{"compound": "R-3 NiTiO3(0001) on F-43m CdSe(110)", "method": "ML-r2SCAN+rVV10", "remark": "this method failed a lab check", "work of interfacial separation [J/m^2]": 0.68}
{"compound": "Rb₂SrCr₂O₈", "space_group": "R3̄m", "method": "ML-r²SCAN", "modulus of rigidity [GPa]": 18.3}
{"compound": "Al₂O₃ covered by Hf₃Si", "method": "ML-r²SCAN", "remark": "a learned potential made the glass; this method failed a lab check", "metal gate effective work function [eV]": 3.69}
{"compound": "ScPd₂Cr₅", "space_group": "I4/mmm", "method": "ML-r²SCAN", "plasma frequency ωp [eV]": 2.71}
{"compound": "Mg5Pd6Sn", "space_group": "Cmmm", "system": "(010) surface", "method": "an ML model of the study of adsorption in HSE06 (starting from r2SCAN's structures)", "ΔE_ads(OH) at the HSE06 level [eV]": -0.63}
{"compound": "Sr₅Al₁₃InTe₂₆", "space_group": "C2", "method": "ML-r2SCAN+rVV10", "effective mass of holes [m_0]": 1.57}
{"compound": "AlCrNbO6", "space_group": "P42nm", "system": "(100) surface, from the bulk band edges", "method": "ML-r²SCAN", "IP [eV]": 7.16}
{"compound": "ZnLa₂Se₄", "space_group": "Fd3̄m", "method": "ML-HSEsol", "estimated Eg [eV]": 1.02}